* SnO monolayer/Re(10-10): ML-r2SCAN+rVV10 work per unit area to rigidly separate the interface 1.9 J m⁻²
* HfSe<sub>2</sub> monolayer/Bi(0001): ML-r2SCAN+rVV10 work per unit area to rigidly separate the interface 0.3 J m⁻²
* WSe<sub>2</sub> monolayer/AuIn<sub>2</sub>(111): ML-r2SCAN+rVV10 work per unit area to rigidly separate the interface 0.4 J m⁻²
* monolayer PtSe2 on AuAl2(111): ML-r2SCAN+rVV10 work per unit area to rigidly separate the interface 0.9 J m⁻²
* α-In<sub>2</sub>Se<sub>3</sub> monolayer (tetrahedral In down)/Pb(111): ML-r2SCAN+rVV10 work per unit area to rigidly separate the interface 0.3 J m⁻²
* ZrS<sub>3</sub> monolayer/Ag(110): ML-r2SCAN+rVV10 work per unit area to rigidly separate the interface 0.8 J m⁻²
* BiOCl monolayer/RuO<sub>2</sub>(110): ML-r2SCAN+rVV10 work per unit area to rigidly separate the interface 0.4 J m⁻²
* monolayer PtSe2 on Ag(111): ML-r2SCAN+rVV10 work per unit area to rigidly separate the interface 0.9 J m⁻²
* GeS monolayer/VTe<sub>2</sub>: ML-r2SCAN+rVV10 work per unit area to rigidly separate the interface 0.3 J m⁻²
* GeS monolayer/CoSi<sub>2</sub>(111): ML-r2SCAN+rVV10 work per unit area to rigidly separate the interface 1.2 J m⁻²
* PtSe<sub>2</sub> monolayer/RhTe<sub>2</sub>: ML-r2SCAN+rVV10 work per unit area to rigidly separate the interface 0.4 J m⁻²
* MoS<sub>2</sub> monolayer/Cd(10-10): ML-r2SCAN+rVV10 work per unit area to rigidly separate the interface 0.4 J m⁻²
* MoSSe monolayer (Se side down)/TiTe<sub>2</sub>: ML-r2SCAN+rVV10 work per unit area to rigidly separate the interface 0.3 J m⁻²
* monolayer WSe2 on In(101): ML-r2SCAN+rVV10 work per unit area to rigidly separate the interface 0.4 J m⁻²
* monolayer MoSSe (Se side down) on TaC(100): ML-r2SCAN+rVV10 work per unit area to rigidly separate the interface 0.6 J m⁻²
* WSe<sub>2</sub> monolayer/Au(111): ML-r2SCAN+rVV10 work per unit area to rigidly separate the interface 0.6 J m⁻²
* monolayer WSSe (S side down) on Zr(0001): ML-r2SCAN+rVV10 work per unit area to rigidly separate the interface 2.7 J m⁻²
* Sb<sub>2</sub>Te<sub>3</sub> monolayer/NiSi<sub>2</sub>(111): ML-r2SCAN+rVV10 work per unit area to rigidly separate the interface 0.6 J m⁻²
* MoTe<sub>2</sub> monolayer/Pt(111): ML-r2SCAN+rVV10 work per unit area to rigidly separate the interface 1.4 J m⁻²
* MoS<sub>2</sub> monolayer/Ni(100): ML-r2SCAN+rVV10 work per unit area to rigidly separate the interface 1.8 J m⁻²
* monolayer HfSe2 on VTe2: ML-r2SCAN+rVV10 work per unit area to rigidly separate the interface 0.3 J m⁻²
* Sb<sub>2</sub>Te<sub>3</sub> monolayer/Sn(100): ML-r2SCAN+rVV10 work per unit area to rigidly separate the interface 0.4 J m⁻²
* GaTe monolayer/PdBi<sub>2</sub>: ML-r2SCAN+rVV10 work per unit area to rigidly separate the interface 0.3 J m⁻²
* HfSe<sub>2</sub> monolayer/Bi(01-12): ML-r2SCAN+rVV10 work per unit area to rigidly separate the interface 0.3 J m⁻²